Machine-learning estimates for possibly hypothetical materials.

We ran ML-r2SCAN+rVV10 with HSE06 band edges on La<sub>2</sub>O<sub>2</sub>Te (101) with a Cu<sub>2</sub>O (110) overlayer and found that its valence offset (film less substrate) is -0.11 eV.

When Mg (10-10)/SiS<sub>2</sub> (010) is calculated with ML-r2SCAN+rVV10 (remark: this method failed a lab check), the work of separation is 0.22 J/m².

We ran ML-r2SCAN+rVV10 with HSE06 band edges on the FeAl<sub>3</sub>Si<sub>2</sub> (001)/TlBr (110) interface (remark: this method failed a lab check) and found that its electron barrier is -0.08 eV.

When Ag<sub>3</sub>Cr<sub>8</sub>La<sub>4</sub>LiO<sub>32</sub> (#160) (calculated at 300 K) is calculated with ML-r2SCAN meta-GGA, the isotopically pure lattice thermal conductivity is 0.83 W/(m K).